Surrogate-model predictions

We ran ML-predicted r²SCAN+rVV10 on hexagonal WC(10-10) on a B1 LiF(100) substrate (remark: this method failed a lab check: work of separation) and found that its work of separation is 0.26 J/m².

When hexagonal MoP(0001) on an orthorhombic Ni2Si(101) substrate is calculated with ML-predicted r²SCAN+rVV10, the work of separation is 4.85 J/m².

When Pd(111)/VSi2(11−21) is calculated with ML-predicted r²SCAN+rVV10 (remark: this method has passed no lab check, and failed one on pairs that react), the work of separation is 4.37 J/m².

When hexagonal Tb(10-10) on a CrB-type NiB(010) substrate is calculated with ML-predicted r²SCAN+rVV10, the work of separation is 3.32 J/m².

When γ-Ni(110) on a tetragonal CaMoO4(112) substrate is calculated with ML-predicted r²SCAN+rVV10 (remark: this method failed a lab check: work of separation), the work of separation is 1.29 J/m².

When orthorhombic Cr3C2(001) on a cubic ScPt3(100) substrate is calculated with ML-predicted r²SCAN+rVV10, the work of separation is 4.83 J/m².

When Fm-3m ScSb(100) on I4/mmm Ca4Sb2O(001) is calculated with ML-predicted r²SCAN+rVV10 (remark: this method failed a lab check: work of separation), the work of separation is 0.54 J/m².

When Pmc21 AlGaN2(100) [wurtzite (11-20)] on R-3c Fe2O3(01-12) is calculated with ML-predicted r²SCAN+rVV10, the work of separation is 3.49 J/m².

We ran ML-predicted r²SCAN+rVV10 on V(110)/Sr-ended SrZrO3(101) (remark: this method failed a lab check: a work of adhesion's change between two substrates) and found that its work of separation is 1.71 J/m².

When C49 ZrSi2(010) on a cubic ScSb(100) substrate is calculated with ML-predicted r²SCAN+rVV10, the work of separation is 1.96 J/m².

When β-Co(111) on an orthorhombic RuP2(101) substrate is calculated with ML-predicted r²SCAN+rVV10 (remark: this method failed a lab check: work of separation), the work of separation is 3.38 J/m².

When pyrite-type PdAs2(110) on a cubic NaBr(100) substrate is calculated with ML-predicted r²SCAN+rVV10 (remark: this method failed a lab check: work of separation), the work of separation is 0.3 J/m².

We ran ML-predicted r²SCAN+rVV10 on cubic LaMg2(100) on a cubic HoTe(100) substrate and found that its work of separation is 1.36 J/m².

We ran ML-predicted r²SCAN+rVV10 on hexagonal CuS(0001) on a TiO2(100) (P4_2/mnm) substrate (remark: this method failed a lab check: work of separation) and found that its work of separation is 0.7 J/m².

When P-421c Pd4Se(100) on P6/mmm BaAg5(11-21) is calculated with ML-predicted r²SCAN+rVV10, the work of separation is 2.92 J/m².

We ran ML-predicted r²SCAN+rVV10 on rutile-type IrO2(110) on a B35 CoSn(0001) substrate and found that its work of separation is 2.71 J/m².